crystal; space group; theory; remark; result
Nb0.62Ti0.24Zr0.14O2.31 glass; -; ML-r2SCAN+rVV10; a learned potential made the glass; Young's modulus (Y) 87 GPa
barium copper silicide Ba2Cu2Si; Fdd2, orthorhombic; ML-r2SCAN; -; G 16.1 GPa
RbAl(SO4)2; C2; ML-r2SCAN+U and HSE06; -; static k value 5.21
R-3m LiPb(10-11) on P31c Si3N4(10-10); -; ML-r2SCAN+rVV10; this method failed a lab check; W_sep 2.27 J m-2